Estimated by a model fitted to DFT

ML-predicted HSE06 gives a V_Zr vacancy next to interstitial potassium in HfZrO4 [Pc] (an ordered alloy) an energy released by the reaction v_Zr(-1) + K_i(+1) → v_Zr–K_i(0) of 1.96 eV.
surrogate HSE06 gives a Nb_Ga substitution next to a missing nitrogen atom in wurtzite GaN a defect-pair binding energy for Nb_Ga(0) + v_N(-1) → Nb_Ga–v_N(-1) of 2 eV.
estimated HSE06 gives substitutional Ca on the Hf site with the Be_Hf substitutional defect as its nearest neighbour in m-HfO2 a fixed-charge binding energy (q = +1) of 1.53 eV.
surrogate HSE06 predicts that a complex of a single Pt atom replacing Si and Ag occupying one Si site at nearest-neighbour separation in silicon has a complex binding energy for total charge +1 of 1.46 eV.
ML-predicted HSE06 gives the C_i-K_i pair in alpha-quartz SiO2 [P3221] a binding energy (positive if they attract) (Fermi level at the conduction band's bottom) of 1.19 eV.
surrogate HSE06 gives a complex of vanadium at the C position and Sc at the Si position in 4H-SiC a pairing energy (($\mathrm{Sc_{Si}}$–$\mathrm{vanadium_{C}}$)$^{×}$ formed from $\mathrm{Sc_{Si}}$′ + $\mathrm{vanadium_{C}}^{•}$, positive if bound) of 1.02 eV.